Neither calculated nor measured, every value below is a machine-learned model's estimate of what the named method would find. Some random noise has been added.

Applied to the CuZn(110)/WSi2(001) (molybdenum disilicide structure) boundary decorated with B at a dose of 9.7e14 cm^-2 (remark: this method has passed no lab check, and failed one on pairs that react), estimated r2SCAN+rVV10 gives the film-substrate work of separation (including relaxation, with the impurity remaining on the surface where it is more stable) as 2.64 J/m².
In this work, the work of separation for a layer of Mg(0001) on a substrate of V-ended V3Si(001) (A15 structure) with O at an areal density of 2.8 nm^-2 sandwiched between them (remark: this method has passed no lab check, and failed one on pairs that react) at the estimated r2SCAN+rVV10 level is 1.78 J/m².
The entry for Ag(001) in contact with MoB2(10-14) (rhombohedral MoB2 structure) across an interface containing 10.0 Al atoms per square nanometre (remark: this method has passed no lab check, and failed one on pairs that react) records the estimated r2SCAN+rVV10 work of separation after relaxation as about 2.90 J/m2.
Within estimated r2SCAN, the relaxed film-substrate work of separation for the In(101)-on-SrO(001) (rock salt structure) interface carrying 1.3e15 atoms/cm² of B (remark: not checked against measurements) comes to 1.1 J/m².
